Machine-learning estimates, not calculations

Calculations on PtTe(0001) (R-3m) covered by NiGe(011) (Pnma) with surrogate r2SCAN+rVV10 yield a work of separation per unit area of 0.92 J m⁻². With surrogate r2SCAN+rVV10, we obtain for Pna21 BiInO3(100) on Fm-3m Ba2MgWO6(110) a work of separation per unit area of 1.4 J m⁻².